Calculated results with some random noise added

When Be on Ga's site next to Fe on Ga's site in β-Ga2O3 is calculated with approximate HSE06, the binding energy when E_F lies at the host's own trapped hole's level is 0.08 eV.
We ran approximate HSE06 on one F atom in place of a host O atom immediately neighbouring Ca at a site normally held by Al in α-Al2O3 and found that its fixed-charge binding energy for Ca_Al(-1) + F_O(-1) → Ca_Al–F_O(-2) is 0.48 eV.
We ran approximate HSE06 on C on O's site next to Sr on Hf's site in polar orthorhombic HfO2 and found that its binding energy (positive if they attract) (C_O(+1) + Sr_Hf(-2) → C_O–Sr_Hf(-1)) is 0.97 eV.
When a single Bi atom replacing Ge as a nearest neighbour of the Al-on-Ge substitution in germanium is calculated with approximate HSE06, the pair binding energy at total charge 0 is 0.6 eV.
We ran approximate HSE06 on a complex of a Si_N substitution and a vacancy on the N site in β-Si3N4 and found that its binding energy (positive if they attract) (Si_N(+1) + v_N(0) → Si_N–v_N(+1)) is 0.95 eV.
We ran approximate HSE06 on B on the C site paired with substitutional Si on the C sublattice in diamond and found that its binding energy with the Fermi level at mid-gap is -1.15 eV.
We ran approximate HSE06 on the nearest-neighbour pair of Hf substituting for Al and a single H interstitial in wurtzite AlN and found that its binding energy, neutral complex from neutral partners is 4.22 eV.
When a nearest-neighbor pair of a F interstitial and substitutional Sb on the Si sublattice in silicon is calculated with approximate HSE06, the binding energy (positive if they attract) (Sb_Si(+1) + F_i(-1) → Sb_Si–F_i(0)) is 0.61 eV.
When interstitial H next to interstitial O in bixbyite Y2O3 is calculated with approximate HSE06, the binding energy of the -1 complex is 0.73 eV.
When a vacancy of O next to a vacancy of Zr in zircon, ZrSiO4 is calculated with approximate HSE06, the energy lowering upon pairing, v_O(+2) + v_Zr(-2) → v_O–v_Zr(0) is 2.73 eV.
When the Be_B-C_N complex in bulk hexagonal BN is calculated with approximate HSE06, the binding energy (positive if they attract) (Be_B(0) + C_N(0) → Be_B–C_N(0)) is 0.27 eV.
When a boron atom occupying a carbon lattice site paired with a vanadium atom occupying a silicon lattice site in 4H-silicon carbide [P63mc] is calculated with approximate HSE06 hybrid DFT, the E_bind (positive means attraction) for B_{C}[−1] + vanadium_{Si}[0] -> (B_{C}-vanadium_{Si})[−1] is 0.02 eV.
When Cd in place of one Ga atom paired with Mg in place of one Ga atom in wurtzite GaN [P63mc] is calculated with approximate HSE06, the binding energy (positive if they attract) (Cd_Ga(0) + Mg_Ga(0) → Cd_Ga–Mg_Ga(0)) is 0.56 eV.
When the Al_Mg-Li_Mg complex in MgO [Fm-3m] is calculated with approximate HSE06, the pair binding energy for a Fermi level at mid-gap is 0.76 eV.
We ran approximate HSE06 on F substituting for O paired with an O vacancy in quartz-type GeO2 and found that its E_B (neutral) is 0.87 eV.
We ran approximate HSE06 on a nearest-neighbor pair of an Al vacancy and Sr in place of one La atom in rhombohedral LaAlO3 [R-3c] and found that its binding energy (positive if they attract) (Sr_La(-1) + v_Al(-3) → Sr_La–v_Al(-4)) is -0.27 eV.
When interstitial H and Si substituting for La side by side in A-La2O3 is calculated with approximate HSE06, the binding energy (positive if they attract) (Si_La(+1) + H_i(+1) → Si_La–H_i(+2)) is 0.85 eV.
When the H_i defect paired with a single P atom replacing Si at nearest-neighbour distance in sinoite (Si2N2O) is calculated with approximate HSE06, the fixed-charge binding energy (q = -2) is 0.18 eV.
We ran approximate HSE06 on Ca replacing a Zr atom paired with Ga at a Zr site in monoclinic ZrO2 (remark: the host may rearrange around Ca_Zr–Ga_Zr(+1); a lower state of Ca_Zr–Ga_Zr(+1) may be missing; the host may rearrange around Ca_Zr(0); the host may rearrange around Ga_Zr(+1)) and found that its complex binding energy for total charge +1 is 1.19 eV.
When a nearest-neighbor pair of the gallium vacancy and zinc in place of one gallium atom in zinc-blende GaAs [F-43m] is calculated with approximate HSE06 (remark: Zn_Ga–v_Ga can rearrange into a lower defect; v_Ga can rearrange into a lower defect), the defect-pair binding energy for Zn_Ga(-1) + v_Ga(-2) → Zn_Ga–v_Ga(-3) is -0.05 eV.
We ran approximate HSE06 on a complex of gallium replacing a tin atom and substitutional antimony on the tin sublattice in rutile SnO2 [P42/mnm] and found that its binding energy with pair and constituents neutral is 3.14 eV.
When the nearest-neighbour configuration of substitutional P on the Te site and a single P atom replacing Te in zinc-blende ZnTe is calculated with approximate HSE06, the stabilization energy of the pair in P_Te(-1) + P_Te(-1) + 2 h⁺ → P_Te–P_Te(0) is -0.17 eV.
We ran approximate HSE06 on Zn on Ga's site next to interstitial H in InGaZnO4 [P2/m] (an ordered alloy) and found that its binding energy in the neutral charge state is 3.27 eV.
We ran approximate HSE06 on the first-neighbour pair formed by a single P atom replacing Se and substitutional N on the Se site in 2H-WSe2 [P63/mmc] and found that its binding energy (positive if they attract) (N_Se(0) + P_Se(-1) → N_Se–P_Se(-1)) is -0.49 eV.
When the nearest-neighbour configuration of Y at a site normally held by Hf and C on the O sublattice in HfZrO4 [Pc] (an ordered alloy) is calculated with approximate HSE06, the energy gain upon C_O(-1) + Y_Hf(-1) → C_O–Y_Hf(-2) is -0.22 eV.
When substitutional N on the O site paired with substitutional Mg on the Si site at nearest-neighbour distance in α-quartz SiO2 is calculated with approximate HSE06 (remark: Mg_Si–N_O can rearrange into a lower defect; the host may rearrange around Mg_Si(+1); a lower state of Mg_Si(+1) may be missing), the binding energy (attraction positive) for Mg_Si(+1) + N_O(+1) → Mg_Si–N_O(+2) is 4.56 eV.
We ran approximate HSE06 on P on Si's site next to interstitial H in zinc-blende SiGe (an ordered alloy) (remark: P_Si–H_i(+2) can rearrange into a lower defect; P_Si(+1) can rearrange into a lower defect) and found that its binding energy (positive if they attract) (P_Si(+1) + H_i(+1) → P_Si–H_i(+2)) is -0.59 eV.
When Ga on Sn's site next to N on O's site in litharge-type SnO is calculated with approximate HSE06, the complex binding energy, Ga_Sn(+1) + N_O(-1) → Ga_Sn–N_O(0) is 0.82 eV.
When the 1NN complex of Zr substituting for Sc with a single Mg atom replacing Sc in cubic Sc2O3 is calculated with approximate HSE06, the complex binding energy, Mg_Sc(-1) + Zr_Sc(+1) → Mg_Sc–Zr_Sc(0) is 0 eV.